Surrogate-model predictions

Q: What does estimated HSE06 hybrid DFT give for the C_i–Te_Ge center in germanium (Ge)?
A: The binding energy (positive if they attract) (between neutral defects) is 1.29 eV.

Q: What does estimated HSE06 hybrid DFT give for In on Hf's site next to a vacancy of Hf in monoclinic HfO2 in P21/c?
A: The binding energy (positive if they attract) (In_Hf(0) + v_Hf(+1) → In_Hf–v_Hf(+1)) is 0.71 eV.

Q: What does ML-estimated HSE06 hybrid DFT give for the Ni_i–Bi_C center in β-silicon carbide?
A: The binding energy (positive if they attract) (Bi_C(+1) + Ni_i(0) → Bi_C–Ni_i(+1)) is 0.29 eV.

Q: What does ML-HSE06 hybrid DFT give for the C_i–Ta_Ga center in gallium(III) phosphide (GaP)?
A: The binding energy (positive if they attract) (Ta_Ga(0) + C_i(-2) → Ta_Ga–C_i(-2)) is 1.13 eV.

Task: estimate the estimated HSE06 hybrid DFT result for the Na_Al–Ag_Al center in rhombohedral LAO in R-3c, no. 167.
Answer: binding energy (positive if they attract) (Fermi level at mid-gap) -0.56 eV

Q: What does ML-predicted HSE06 hybrid DFT give for the N_i–Ga_Y center in cubic yttria in Ia-3, no. 206?
A: The binding energy (positive if they attract) (Ga_Y(0) + N_i(+2) → Ga_Y–N_i(+2)) is 1.2 eV.

Q: What does ML-estimated HSE06 hybrid DFT give for the Nb_Si–Hf_Si center in beta-silicon nitride in P63/m, no. 176?
A: The binding energy (positive if they attract) (Hf_Si(0) + Nb_Si(0) → Hf_Si–Nb_Si(0)) is 0.4 eV.

Q: What does ML-HSE06 hybrid DFT give for the Te_O–Na_Ti center in antiferrodistortive STO?
A: The binding energy (positive if they attract) (Na_Ti(-1) + Te_O(+4) → Na_Ti–Te_O(+3)) is 1.93 eV.

Task: estimate the ML-HSE06 hybrid DFT result for interstitial Cu next to interstitial vanadium (V, which isn't a vacancy) in diamond cubic Si in Fd-3m.
Answer: binding energy (positive if they attract) (Cu_i(+1) + vanadium_i(0) → Cu_i–vanadium_i(+1)) 0.59 eV

Task: estimate the estimated HSE06 hybrid DFT result for the V_O–Be_Si center in low quartz (silicon dioxide).
Answer: binding energy (positive if they attract) (between neutral defects) 5.35 eV

Task: estimate the ML-predicted HSE06 hybrid DFT result for the N_i–P_Al center in aluminum nitride (AlN).
Answer: binding energy (positive if they attract) (Fermi level at the conduction band's bottom) 0.81 eV

Task: estimate the ML-predicted HSE06 hybrid DFT result for the N_i–Hf_Ga center in monoclinic gallium(III) oxide.
Answer: binding energy (positive if they attract) (Fermi level at mid-gap) -0.04 eV